A machine-learned model estimated all of the following values to approximate the stated functional; they are not calculations or measurements. Some random noise has been added.

For a complex of Hf at the Y position and Bi at the O position in cubic Y2O3, we find the ML-HSE pair binding energy for neutral defects (energy cost of separating the pair) to be 2.6 eV.
The ML-HSE value of the complex binding energy (energy cost of separating the pair) for neutral pair from neutral constituents for a vacancy of O next to P on Zr's site in HfZrO4 (Pc, an ordered alloy) is 0.94 eV.
For chlorine at an interstitial site located at the Si (110)/Pt$_2$Si boundary (remark: an idealized interface), ML-r²SCAN gives the interface segregation energy (referenced to the dopant inside the semiconductor, negative if the best interface site attracts it) as about -3.4 eV.
Applied to Pd (111) bonded to S-terminated Ti$_2$SC (0001) (211 MAX type) with 1.6e14 fluorine atoms per square centimetre in between (remark: this method has passed no lab check, and failed one on pairs that react), ML-r²SCAN+rVV10 gives the work of separation (relaxed separated slabs minus the joined interface, per unit area, with the impurity on its preferred side) as 1.3 J/m².
As for Re on Si's site next to interstitial Ag in diamond cubic Si (Fd-3m), the binding energy of the complex for neutral defects (positive means attraction) with ML-HSE comes out at 3.0 eV.
The ML-HSE pair binding energy for neutral pair from neutral constituents (> 0 is attractive) for the O–C complex (O_S–C_W) in tungstenite (tungsten disulphide) (P63/mmc) is about 0.29 eV.
The ML-HSE binding energy for neutral defects (> 0 is attractive) for substitutional Bi on the Te site complexed with substitutional Hf on the Zn site (Bi_Te–Hf_Zn) in cubic zinc telluride is about 1.84 eV.
For the complex binding energy for neutral defects (energy released on pairing) of Sn on Al's site next to interstitial Al in wurtzite AlN (P63mc), ML-HSE yields 0.00 eV.
At the ML-r²SCAN level, the segregation energy (negative when the best interface site is more stable than a site inside the semiconductor) for interstitial manganese in the interfacial region of RhSn$_2$/Si (111) (remark: an idealized interface) is about -1.5 eV.
The ML-HSE value of the interstitial-to-cluster binding energy for interstitial niobium added to a vacancy with four As on neighbouring lattice sites in diamond cubic elemental silicon (remark: all defects neutral) is 1.2 eV.
Q: What is the ML-HSE defect binding energy (pair and separate parts all uncharged, positive means bound) for the bismuth-on-Mo substitution next to an adsorbed oxygen atom in MoS$_2$ monolayer? A: 0.9 eV.
What does ML-HSE give for the binding energy (positive if they attract) (between neutral defects) of a pair made of interstitial C and interstitial F (C_i–F_i) in zinc blende Si0.5Ge0.5 (an ordered alloy)? about 1.1 eV.
In ML-HSE, the binding energy of the complex (neutral pair from neutral constituents, energy cost of separating the pair) associated with a complex of W in an interstitial position and a Se dopant on a F site (Wᵢ–Se_{F}) in cubic calcium fluoride is 5.78 eV.
Using ML-HSE, we find that the binding energy (positive if they attract) (between neutral defects) for a vacancy of As next to Bi on Al's site in zinc-blende AlAs (F-43m) is 2.52 eV.
